Estimates, from a fitted model

Columns: ML-estimated band gap [eV]; ML-estimated formation enthalpy [eV/atom]; ML-estimated bulk modulus B [GPa]; ML-estimated hardness [GPa]
Ga1.68Sn0.32O3, 4.62, -2.18, 170, 9.9
Nd5As3O15, 4.90, -2.95, 130, 5.5
Fe0.2Co0.8PO4, 2.13, -2.04, 90, 9.0
Cs2ZnGe3O8 (P2_12_12_1), 4.96, -2.02, 42, 4.79
AgAuI4O12, 2.51, -0.29, 34, 2.35
TaAg7Se6, 1.01, -0.32, 46, 0.88
RbAl5Cd4Se12, 2.64, -0.99, 32, 2.19
Cs2Ta2SbSe11, 1.38, -0.74, 17, 1.30